Estimated by a model fitted to DFT

According to ML-predicted r2SCAN+rVV10, Cu<sub>3</sub>Sn(100) on a NbSe<sub>2</sub>(0001) substrate has a work of interfacial separation of 0.9 J/m^2.

At the ML-predicted r2SCAN+rVV10 level, Te<sub>2</sub>SO<sub>7</sub>(010) on a HgI<sub>2</sub>(001) substrate shows a work of interfacial separation of 0.1 J/m^2.

At the ML-predicted r2SCAN+rVV10 level, Pd<sub>4</sub>Se(100) on a CuBSe<sub>2</sub>(101) substrate (remark: this method failed a lab check: work of separation) shows a work of interfacial separation of 2.1 J/m^2.

At the ML-predicted r2SCAN+rVV10 level, TaIr<sub>3</sub>(100) on a NbAs<sub>2</sub>(10-1) substrate shows a work of interfacial separation of 3.2 J/m^2.

At the ML-predicted r2SCAN+rVV10 level, Cr<sub>3</sub>Si(100) on a PrMg<sub>2</sub>(111) substrate shows a work of interfacial separation of 3.1 J/m^2.

At the ML-predicted r2SCAN+rVV10 level, PtTe(0001) on a Mo(110) substrate shows a work of interfacial separation of 2.3 J/m^2.

At the ML-predicted r2SCAN+rVV10 level, CaO<sub>2</sub>(001) on a trigonal SiO<sub>2</sub>(10-10) substrate shows a work of interfacial separation of 1.5 J/m^2.

According to ML-predicted r2SCAN+rVV10, P63/mmc Hf2S(0001) on Pnnm RuP2(001) (remark: this method failed a lab check: work of separation) has a work of interfacial separation of 4.4 J/m^2.

At the ML-predicted r2SCAN+rVV10 level, Ti<sub>2</sub>InN(0001) on an YRh<sub>2</sub>(111) substrate shows a work of interfacial separation of 3.7 J/m^2.

According to ML-predicted r2SCAN+rVV10, CuMnAs(100) on a Nb<sub>3</sub>Au(100) substrate has a work of interfacial separation of 3 J/m^2.

At the ML-predicted r2SCAN+rVV10 level, P-62m TaN(11-20) on P-3m1 Ba3MgNb2O9(01-11) (remark: this method failed a lab check: work of separation) shows a work of interfacial separation of 1.8 J/m^2.

At the ML-predicted r2SCAN+rVV10 level, Sb(0001) on a Mo<sub>3</sub>B<sub>2</sub>(110) substrate shows a work of interfacial separation of 2.5 J/m^2.